Surrogate-model predictions

- baddeleyite-type hafnium(IV) oxide, Sn_Hf–N_i: ML-predicted HSE06 binding energy (positive if they attract) (Sn_Hf(0) + N_i(+1) → Sn_Hf–N_i(+1)) 0.26 eV